These notes report only estimates from a machine-learned model of what the named methods would give, not calculations or measurements. Some random noise has been added.

In the surrogate r2SCAN description of Cr at an interstitial site placed at the NiGe (MnP type)-on-Si(111) interface (remark: an idealized interface), the best-site segregation energy is -1.8 eV.
For the TiN(001)/WC-ended ζ-Fe2N-type W2C(110) junction incorporating 2.5 B atoms per square nanometre (remark: not checked against measurements), the impurity-modified work of separation expected from surrogate r2SCAN is about 1.8 J/m2.
With exchange and correlation described by surrogate HSE06, the total binding energy (energy released on assembling the neutral cluster from isolated neutral defects) for the vacancy-dopant cluster N2InV in germanium is 4.47 eV.
When a film of K(110) on Co2Si-type Ni2Si(100) with an amount of H equivalent to 1.83 ML at the interface (remark: this method has passed no lab check, and failed one on pairs that react) is treated with surrogate r2SCAN+rVV10, the relaxed separation work (lower of the values for leaving the impurity on the film or on the substrate) is about 1.2 J/m2.
Result for the Na_i defect bound to a vacant site bordered by three N in substitutional positions in Ge, surrogate HSE06 level, interstitial detachment energy (cost of moving the added interstitial far from the cluster, all species neutral): about 3.38 eV.
Note on a single Zr atom replacing Ti and one S atom in an interstitial position side by side in rutile TiO2: defect binding energy (pair and separate parts all uncharged, positive means bound) with surrogate HSE06 is 0.0 eV.
The pairing energy (isolated neutral defects minus neutral pair, positive if bound) for the Sc interstitial adjacent to interstitial Zn in silicon, according to surrogate HSE06, is 1.16 eV.
The table lists the surrogate HSE06 pair stabilization energy (energy saved by combining two neutral defects into a neutral complex) for a pair of adjacent defects in SiGe, ordered as zinc blende (the real alloy is random) comprising the Zn_Ge substitutional defect and a single Cu interstitial as 1.29 eV.
